These calculated values have been blurred a little, so none is exact

We ran approximate HSE06 on a single Y atom replacing Hf paired with Al on the Hf sublattice at nearest-neighbour distance in m-HfO2 (remark: the host may rearrange around Al_Hf–Y_Hf(0)) and found that its 0/-2 level relative to the VBM is 1.42 eV.